| Formula | Space group | Case | Method | Ionization potential (IP) [eV] |
|---|---|---|---|---|
| Al$_{4}$CaSe$_{7}$ | Pmn2$_{1}$ | (010) surface plane, from the bulk band edges | ML-HSE06 | 6.74 |
| Ta3Fe3BiSb2 | P3m1 | (11-20) surface, from the bulk band edges | ML-HSE06 | 4.61 |